{"compound": "YCo2Zn9 intermetallic", "space_group": "I4_1/amd", "system": "single Co ↔ Zn site swap, charge: 0", "method": "ML-r2SCAN", "energy required to interchange two atoms on nearby lattice sites [eV]": 0.01}
{"compound": "B2MnNi4P", "space_group": "I4/mcm", "system": "single Ni ↔ Mn site swap, charge: 0", "method": "ML-r2SCAN", "energy required to interchange two atoms on nearby lattice sites [eV]": 0.53}
{"compound": "BiFeGa4 intermetallic", "space_group": "Pm-3m", "system": "single Ga ↔ Fe site swap, charge: 0", "method": "ML-r2SCAN", "energy required to interchange two atoms on nearby lattice sites [eV]": 2.04}
{"compound": "Ti3B4", "space_group": "Immm", "system": "B and Ti on each other's sites, charge: 0", "method": "ML-r2SCAN", "energy required to interchange two atoms on nearby lattice sites [eV]": 9.06}